Values estimated by a neural network for materials that may not exist (not calculations)

A N(i) center in BaInGe4N7 (P63mc) was studied in ML-HSE06 (remark: further charges may be stable), where its (0/+1) defect level above the top of the valence band equals 1.5 eV.